Surrogate-model predictions

- monoclinic O2Zr, complex of the oxygen self-interstitial and magnesium on the zirconium site: ML-hybrid DFT (HSE06) (remark: shallow levels aren't counted) transition level above valence band (+1/0) 1 eV